monoclinic GeSe$_{3}$ (P2$_{1}$/m) | ML-r²SCAN+rVV10 | enthalpy of formation: -0.07 eV per atom
BaCa6In3SnGe6 (P-6m2) | ML-r²SCAN | enthalpy of formation: -0.63 eV per atom
hexagonal Fe$_{2}$GeN$_{5}$Tc$_{2}$ (P-6m2) | ML-r²SCAN | enthalpy of formation: -0.09 eV per atom
monoclinic rubidium tetratitanate (C2/m) | ML-r²SCAN | enthalpy of formation: -3.11 eV per atom